# Learned estimates of DFT results for materials that may not exist (not calculations)

With ML-r2SCAN, we obtain for a LaYMg₂Ga₂(211) slab [Fm3̄m, cubic] a workfunction of 3.3 eV.

Calculations on HgLa2O2(AsO4) [P-1] with ML-r2SCAN yield a bulk elastic modulus of 75 GPa.

Calculations on non-crystalline Te-As-Si-Se (27 at.% As, 21 at.% Si and 15 at.% Se, balance Te) with ML-r²SCAN+D3 (remark: a learned potential made the glass) yield an estimated gap without tail states of 1.4 eV.

With ML-r2SCAN, we obtain for the (111) surface of YScRu2 [Fm-3m] a specific surface energy of 1.8 J/m^2.

With ML-r²SCAN+rVV10 with HSE06 band edges, we obtain for monolayer MoS2 on Pt3Sn(111) (remark: this method failed a lab check) a φ_Bn of 0.7 eV.

With ML-r2SCAN, we obtain for TaRu on In2AsP(001) a γ_int of 0.4 J/m^2.

With ML-PBEsol, we obtain for Ba3Sr3ZrTa3Sn2O18 [P31m] an estimated band-gap energy of 0.0 eV.

With ML-HSE06+SOC, we obtain for Si0.34375Ge0.65625/Si0.90625Ge0.09375 on Si0.75Ge0.25(001) (remark: this method failed a lab check) an electron barrier from Si₀.₃₄₃₇₅Ge₀.₆₅₆₂₅ into Si₀.₉₀₆₂₅Ge₀.₀₉₃₇₅ of -0.3 eV.